Calculated results with some random noise added

With approximate HSE06, we obtain for the Ge_Si-V_Si complex in 4H-SiC (remark: Ge_Si–v_Si can rearrange into a lower defect; v_Si can rearrange into a lower defect) a pair binding energy at total charge -3 of -0.28 eV. Calculations on a nearest-neighbor pair of a missing W atom and a vacant W site in 2H-WS2 with approximate HSE06 (remark: v_W–v_W(-2) may not be converged) yield a pair binding energy at total charge -2 of 1.87 eV. With approximate HSE06, we obtain for Hf in place of one Al atom next to O in place of one N atom in wurtzite AlN an energy gain upon Hf_Al(0) + O_N(0) → Hf_Al–O_N(0) of 1.51 eV. Calculations on zirconium on the hafnium site beside sulfur substituting for oxygen in monoclinic HfO2 with approximate HSE06 (remark: S_O–Zr_Hf(+6) has rearranged away from the named sites; S_O–Zr_Hf(+6) may not be converged) yield a transition level above valence band (+6/+4) of 1.16 eV.